| Compound | Symmetry | Theory | K/G |
|---|---|---|---|
| ZnTb4Si3 | Pmm2 | ML-r2SCAN | 1.4 |